Formula & Symmetry & Theory & Direct-transition absorption onset at α = 10 × 10⁴ cm⁻¹ [eV] \\
\hline
monoclinic NaAgZrTe₃ & P2₁/m, monoclinic & ML-r²SCAN shifted to the HSE06 gap & 1.74 \\
monoclinic Ag₂SmP₂S₇ & C2/c, monoclinic & ML-r²SCAN+rVV10 shifted to the HSE06 gap & 3.64 \\
K2Rh2SnO6 & C2/m & ML-r²SCAN shifted to the HSE06 gap & 4.08 \\
BaMgSiH4 & P213 & ML-r²SCAN shifted to the HSE06 gap & 2.96 \\
CsRbMgI4 & P21/m & ML-r²SCAN+rVV10 shifted to the HSE06 gap & 5.54 \\
hexagonal KSi₂O₃P & P6₃22, hexagonal & ML-r²SCAN shifted to the HSE06 gap & 5.43 \\
triclinic C₁₁H₁₇Cl₂InN₄OSe & P1̄, triclinic & ML-r²SCAN+rVV10 shifted to the HSE06 gap & 3.86 \\
monoclinic LaLuCrN₄ & P2₁/m, monoclinic & ML-r²SCAN shifted to the HSE06 gap & 3.02 \\
monoclinic Ca₆Al₆AsO₁₆F & P2₁, monoclinic & ML-r²SCAN shifted to the HSE06 gap & 5.93 \\
orthorhombic Ag₂MnGeS₄ & Pna2₁, orthorhombic & ML-r²SCAN shifted to the HSE06 gap & 3.17 \\
Ac(BH4)3 & Fm-3c & ML-r²SCAN shifted to the HSE06 gap & 6.88 \\
orthorhombic F₆Li₁₀O & P2₁2₁2₁, orthorhombic & ML-r²SCAN+rVV10 shifted to the HSE06 gap & 5.85 \\
orthorhombic K₂SrCaSb₂ & Pmc2₁, orthorhombic & ML-r²SCAN+rVV10 shifted to the HSE06 gap & 2.40 \\
tetragonal Ag₂(NH₃)₄SeO₄ & P4̄2₁c, tetragonal & ML-r²SCAN+rVV10 shifted to the HSE06 gap & 5.31 \\
orthorhombic RbLiThSe₃ & Cmcm, orthorhombic & ML-r²SCAN+rVV10 shifted to the HSE06 gap & 3.67 \\
rhombohedral Ca₂ScPaS₆ & R3, rhombohedral & ML-r²SCAN+rVV10 shifted to the HSE06 gap & 3.40 \\
monoclinic BaSrMn₂Cl₁₂ & C2, monoclinic & ML-r²SCAN+U+rVV10 shifted to the HSE06 gap & 2.10 \\
monoclinic Pb₂ZrO₅ & P2₁/m, monoclinic & ML-r²SCAN shifted to the HSE06 gap with spin–orbit coupling & 2.81 \\
K2SrMoO5 & Immm & ML-r²SCAN shifted to the HSE06 gap & 4.48 \\
Pb3(BSe3)2 & C2/m & ML-r²SCAN+rVV10 shifted to the HSE06 gap & 2.44 \\
orthorhombic Na₆Sc₂CuF₁₄ & C222, orthorhombic & ML-r²SCAN shifted to the HSE06 gap & 8.25 \\
SmGeRuO6 & P312 & ML-r²SCAN shifted to the HSE06 gap & 2.89 \\
tetragonal Bi₂ZnO₄ & P4/ncc, tetragonal & ML-r²SCAN shifted to the HSE06 gap & 4.21 \\
triclinic La₃Nd₃Gd₂Sn₈O₂₈ & P1̄, triclinic & ML-r²SCAN shifted to the HSE06 gap & 5.53 \\
(OF2)(PF5) & P1 & ML-r²SCAN+rVV10 shifted to the HSE06 gap & 6.96 \\
trigonal CaPbP₂O₈ & P3̄m1, trigonal & ML-r²SCAN shifted to the HSE06 gap & 3.85 \\
RbPbLaCl6 & P-31c & ML-r²SCAN shifted to the HSE06 gap with spin–orbit coupling & 5.27 \\
orthorhombic SbO(PO₄) & Pnma, orthorhombic & ML-r²SCAN shifted to the HSE06 gap & 5.97 \\
trigonal W₆PoSe₆S₅ & P31m, trigonal & ML-r²SCAN shifted to the HSE06 gap & 1.95 \\
tetragonal LaPO₄ & P4/nbm, tetragonal & ML-r²SCAN shifted to the HSE06 gap & 7.60 \\
orthorhombic ordered Cs₀.₇₅K₀.₂₅Br & Cmmm, orthorhombic & ML-r²SCAN+rVV10 shifted to the HSE06 gap & 6.23 \\
tetragonal PbCePu₂O₈ & I4̄m2, tetragonal & ML-r²SCAN shifted to the HSE06 gap & 2.68 \\